Output of a DFT surrogate (not simulated directly):

crystal; symmetry; system; functional; remark; result
amorphous Si50Al31La13Ti6 oxide; -; -; ML-r2SCAN+rVV10; a learned potential made the glass; energy of formation from the elements -3.2 eV/atom
amorphous Sr78B11Pd6Al5 oxide; -; -; ML-r2SCAN+rVV10; a learned potential made the glass; Young's modulus 54 GPa
GaN with an amorphous Y0.9Mg0.1O1.45 overlayer; -; -; ML-r2SCAN with hybrid band edges; "a learned potential made the glass; this method failed a lab check"; electron barrier height 1.4 eV
TeO2; P212121; interstitial H; an ML model of the study of a defect (r2SCAN, against HSE06's band edges); further charges may be stable; defect formation energy E_f (E_F at midgap, most favorable chemical potentials) 0.5 eV
RbTiO(PO4); Pna21; interstitial P, in the growth that favours it most; ML-r2SCAN with HSE06 band edges; further charges may be stable; formation energy with the Fermi level at midgap -0.5 eV
cubic SrS(100) deposited on cubic Dy2O3(110); -; -; ML-r2SCAN+rVV10; this method failed a lab check; work of interfacial separation 0.8 J/m2
SrRhGe; P4/nmm; (001) surface; ML-r2SCAN+rVV10; -; WF 2.5 eV
TiC on AlAs(001); -; -; ML-DFT (r2SCAN); -; specific interface energy γ_i 1.0 J/m2
SnCaGe2O6; C2/c; -; ML-DFT (r2SCAN); -; effective mass of a hole (m*_h) 2.4 m_0
Bi2SbZr3; P-3m1; neutral zirconium vacancy defect, Zr-rich; ML-r2SCAN+rVV10; -; defect formation energy 1.0 eV
Th6Si2Pb9O22; P-3m1; interstitial oxygen diffusion, path: the easiest; ML-r2SCAN on a learned potential's paths; -; diffusion energy barrier 1.2 eV
Ni2Se; P-3m1; -; ML-DFT (LDA); -; formation energy -0.2 eV/atom
Nb2Be2O7; P-1; -; ML-DFT (r2SCAN); -; formation energy -2.9 eV/atom
Re/Ge(001) metal-semiconductor junction; -; -; ML-r2SCAN with HSE06 band edges; this method failed a lab check; electron injection barrier 0.6 eV
Rh7Sc4P6; Im-3m; -; ML-DFT (r2SCAN); -; predicted E_gap 0.0 eV
BiGaO3; Pnma; -; ML-PBE0; -; electronic dielectric constant 5.7
TiSeO3; R-3c; -; ML-HSE06 with spin-orbit coupling where it matters, over all directions; -; average electron effective mass 0.9 m_0
Cu(111) on Ca-ended CaTiO3(010) (orthorhombic perovskite structure); -; -; ML-r2SCAN+rVV10 with HSE06 band edges; -; electron injection barrier 1.2 eV
Pd2Ag; I4/mmm; (101) surface; ML-RPBE; -; ΔE_H (RPBE) -0.4 eV
AgBr; I4/mmm; -; ML-r2SCAN+rVV10; -; effective mass of a hole (m*_h) 0.8 m_0
TaLaO4; P2/c; -; ML-hybrid DFT (HSE06); -; static dielectric constant 17
LaGeAsSe5; P4/mmm; -; ML-r2SCAN+rVV10; -; effective mass of a hole (m*_h) 0.6 m_0
Sb2Ge2O7; C2/m; interstitial O; ML-DD-RSH-CAM; further charges may be stable; charge-state transition level (1+/0) referenced to the VBM 1.2 eV
TaN(110)/ML MoSe2 junction; -; -; ML-r2SCAN+rVV10 with HSE06 band edges; this method failed a lab check; electron injection barrier 0.6 eV
Ti3MgCN3; Pm-3m; -; ML-DFT (r2SCAN); -; Drude plasma frequency 4.9 eV
LaGd2SiSb2O8; I4/mmm; -; ML-DFT (r2SCAN); -; formation energy -2.9 eV/atom
rhombohedral RbSmO2(10-14) contacted by hexagonal Ti2AlC(0001), coincidence cell 2; -; -; ML-r2SCAN+rVV10 with HSE06 band edges; "this method failed a lab check; 4f levels left out"; electron injection barrier 0.7 eV
CaPd3As; Pm-3m; (110) surface; ML-DFT (r2SCAN); -; γ_surf 0.9 J/m2
Te-Sb glass (22 at.% Sb, balance Te); -; -; an ML model of a learned potential; -; volumetric mass density 6.1 g/cc
amorphous Al52Si48 oxide; -; -; ML-DFT (r2SCAN); a learned potential made the glass; predicted bandgap energy with band tails included 4.5 eV
HfPdSr2O6(331) slab; Fm-3m; -; ML-r2SCAN+U+rVV10; -; γ_surf 2.0 J/m2
V2Ni2O7; Fd-3m; -; ML-HSE06, on the structure from r2SCAN+U; -; electronic dielectric constant 7.6